These calculated values have been blurred a little, so none is exact.

Within the approximate r²SCAN approximation, the upper bound for the barrier height of long-range 3-D migration for Hf migration by the interstitial mechanism in YOF (R-3m, rhombohedral, charge +4) (remark: r2SCAN's barrier changed by +0.34 eV from the smaller supercell to the larger, so it may not be converged in the cell's size; In r2SCAN the search met a form with two or more host atoms on other elements' sites, 3.1 eV under the path's top; The lowest form's or the saddle's largest moves, in the smaller cell and then in HSE06, add up to over 0.8 Å, so HSE06's value is less sure) takes the value about 4.6 eV.
We consider a nearest-neighbor Zr(In)–F(O) pair in bixbyite In₂O₃, for which the approximate r²SCAN lowest obtained energy ΔE_min at 4.34 Å defect spacing and charge +2, measured from the closest-pair configuration is -0.1 eV.
At the approximate r²SCAN level, the segregation energy from bulk Si for Tl in place of Ge or Si at the interface of Ge on Si(110) (1.59×10¹⁴ per cm²) is -0.30 eV.
Applied to Cl on C's site in 4H-SiC (P63mc), approximate r²SCAN gives the (0/-1) CTL above the VBM as 2.30 eV.
Within approximate HSE, the E_bind (energy released on pairing) for neutral defects for Al on Si's site next to a vacancy of N in β-Si3N4 (P63/m) comes to about 4.0 eV.
When a lorándite TlAsS₂(001)/hexagonal GaN(0001)A heterostructure is treated with approximate r2SCAN+rVV10 with HSE06 band edges, the CBO (TlAsS₂ relative to GaN) is 0.57 eV.
For a system consisting of the In₀.₂₅Ga₀.₇₅N/GaN(0001) heterojunction, the approximate r²SCAN VBO (In₀.₂₅Ga₀.₇₅N relative to GaN) is 0.37 eV.
Our approximate r²SCAN estimate of the highest transition state energy for dopant hopping for diffusion of Si-site As via Si vacancies in diamond-cubic Si (Fd3̄m, q = 0, unpaired electrons: 1) is 1.4 eV.
Q: What is the approximate HSE metastable (+1/0) CTL below the CBM for a nearest-neighbor N(O)–C(O) pair in monoclinic HfO₂ (P2₁/c) (remark: a level of C_O–N_O may be missing)? A: 1.98 eV.
